Estimated by a model fitted to DFT

Compound & Method & Remark & Work of separation per unit area [J m⁻²] \\
\hline
Ag(100) [Fm-3m]/InGaZnO4(11-20) [R3m] interface & ML-estimated r²SCAN+rVV10 & this method failed a lab check: work of separation & 1.19 \\